Estimates from a network trained on simulations for real and hypothetical materials:

When Y8RuIrPd2 (space group No. 10) is calculated with ML-r2SCAN, the predicted band gap is 0.00 eV.
When C16H13ClINO (space group No. 2) is calculated with ML-r2SCAN+rVV10, the electron effective mass is 6.5 m_e.